Machine-learning estimates, not calculations

{"compound": "3C-SiC", "system": "-2 state of As on Si moving with a neighbouring V_Si", "method": "ML-estimated r2SCAN", "migration energy [eV]": 3.34}
{"compound": "monoclinic HfO2", "space_group": "P21/c", "system": "substitutional F on the O sublattice next to La replacing a Hf atom", "method": "surrogate HSE06", "pair binding energy (F_O(+1) + La_Hf(0) → F_O–La_Hf(+1)) [eV]": 0.33}